Approximate values from a learned model for possibly hypothetical materials:

With ML-r2SCAN+rVV10, we obtain for amorphous Hf55Al41Y4 oxide (remark: a learned potential made the glass) a density of 7.23 g cm⁻³. Calculations on ZnGe3P2S2 (space group #115) with ML-HSE06 hybrid DFT yield a static dielectric constant ε0 of 10.6. Calculations on GePd4C7N24 (space group #154) with ML-r2SCAN meta-GGA yield a formation enthalpy of 0.26 eV/atom. Calculations on the SrNi4P3(104) surface (space group #123) with ML-r2SCAN+rVV10 yield a surface energy γ of 1.08 J m-2.